Surrogate-model predictions for real and hypothetical materials (not first-principles results):

Q: What does ML-HSE06 give for rhombohedral Sr3TiRhS6 (space group No. 167)?
A: The electron density of states mass is 2.8 m_e.

Task: estimate the ML-r²SCAN+rVV10 result for YSc6BiTe12 (space group Pm).
Answer: electron density of states mass 1.59 m_e

Q: What does ML-r2SCAN give for rhombohedral SrGa2CeO6 (space group No. 148)?
A: The electron density of states mass is 42 m_e.

Q: What does ML-r²SCAN+rVV10 give for monoclinic Ba5MgS6 (space group No. 12)?
A: The electron density of states mass is 0.96 m_e.

Task: estimate the ML-r²SCAN+rVV10 result for AlSeBr (space group Pnma).
Answer: electron density of states mass 0.69 m_e

Task: estimate the ML-r2SCAN result for tetragonal K2AgPuO6 (space group No. 121).
Answer: electron density of states mass 7.7 m_e

Q: What does ML-r²SCAN+U give for monoclinic Sc2CoAlO6 (space group No. 14)?
A: The electron density of states mass is 6.2 m_e.

Q: What does ML-r2SCAN give for orthorhombic BaC3O3N7 (space group No. 29)?
A: The electron density of states mass is 10.5 m_e.